Approximate values from a learned model:

Formula & Theory & Schottky barrier to the conduction band [eV] \\
\hline
TiN(001)/ZrO2(100) (polar orthorhombic hafnia type) & ML-r2SCAN+rVV10 with HSE06 band edges & 1.19 \\